Estimated by a model fitted to DFT

cubic Sc2O3 (space group Ia-3), 1NN complex of La occupying one Sc site with one P atom in place of a host Sc atom / ML-HSE06 / binding energy (positive if they attract) (Fermi level at the conduction band's bottom) 0.7 eV
zinc-blende SiGe, H_Si-Co_i pair, an ordered alloy / estimated HSE06 / Fermi-level-dependent binding energy at mid-gap 1.4 eV
tetragonal rutile SnO2, C-on-O substitution and the Ga-on-Sn substitution side by side / ML-predicted HSE06 / charge-conserving binding energy for C_O(+4) + Ga_Sn(-1) → C_O–Ga_Sn(+3) 2.92 eV
BAs, interstitial Mn with charge 0, zinc-blende / surrogate r2SCAN / hopping barrier for long-range diffusion 1.91 eV
monoclinic HfO2, Lu substituting for Hf paired with a N interstitial / ML-HSE06 (remark: shallow levels aren't counted) / location of ε(0/-1) above the valence band edge 2.83 eV
silicon, Ni_Si-Se_Si complex / ML-estimated HSE06 / binding energy (positive if they attract) (Ni_Si(0) + Se_Si(+2) → Ni_Si–Se_Si(+2)) 1.06 eV
h-BN (space group P63/mmc), nearest-neighbor pair of a copper interstitial and a Ga_B substitution / ML-predicted HSE06 (remark: shallow levels aren't counted) / ε(+1/0) − E_V 3.22 eV
C (space group Fd-3m), tellurium in place of one carbon atom next to a chlorine interstitial / surrogate HSE06 / binding energy (positive if they attract) (Te_C(+2) + Cl_i(0) → Te_C–Cl_i(+2)) 0.31 eV
monoclinic ZrO2 (space group P21/c), nearest-neighbour pair of the Sc-on-Zr substitution and the O interstitial / ML-HSE06 / fixed-charge binding energy for Sc_Zr(-1) + O_i(+2) → Sc_Zr–O_i(+1) 0.83 eV
α-GaN, H_i defect as a nearest neighbour of a single Li interstitial / estimated HSE06 (remark: shallow levels aren't counted) / (+2/0) level measured from the valence band maximum 2.21 eV
zinc-blende ZnSe, Mg on Zn's site next to Te on Se's site / ML-HSE06 / complex binding energy with E_F at the conduction band's bottom 0.06 eV
HfZrO4 (space group Pc), interstitially diffusing Au with charge +2, ordered ferroelectric / ML-predicted HSE06 / long-range migration barrier 1.77 eV
Cu2O (space group Pn-3m), migration of interstitial Pt, cuprite, charge +2 / ML-estimated HSE06 / migration enthalpy 1.13 eV
bulk 2H-MoS2, nearest-neighbour pair of Ta at a site normally held by Mo and Ta occupying one Mo site / estimated HSE06 (remark: shallow levels aren't counted) / -1/-2 level, VBM-referenced 0.36 eV
SiC (space group P63mc), Cr migration by the vacancy mechanism, 4H, on Si's site, paired with a vacancy of Si, charge +3 / ML-r2SCAN / activation energy for migration 5.4 eV
α-Al2O3, niobium on the aluminum site next to zirconium on the aluminum site / surrogate HSE06 / binding energy (attraction positive) for Nb_Al(0) + Zr_Al(0) → Nb_Al–Zr_Al(0) 1.24 eV